All values below are estimates from a machine-learned model of what the named method would give, not calculations or measurements. Some random noise has been added.

Property: binding energy (separated minus paired, all defects neutral); system: a single As atom replacing Ge and one S atom in place of a host Ge atom side by side in SiGe, ordered as zinc blende (the real alloy is random); ML-estimated HSE06 value: about 0.63 eV.
Note that the ML-estimated r2SCAN interface segregation energy (lowest-energy interface site minus semiconductor bulk site) for YS on SiGe(001) with an interstitial Ni atom at the interface (remark: an idealized interface) is about -0.6 eV.
Here the pair stabilization energy (energy saved by combining two neutral defects into a neutral complex) for the Au interstitial with the Au_Zr substitutional defect as its nearest neighbour in ZrO2 is given by ML-estimated HSE06 as 1.53 eV.
Based on ML-estimated r2SCAN+rVV10, the relaxed separation energy per unit area for an interface holding 9.6e14 atoms/cm² of O between Ag(111) and W5Si3-type Mo5Si3(101) (remark: this method has passed no lab check, and failed one on pairs that react) is estimated at about 0.90 J/m2.
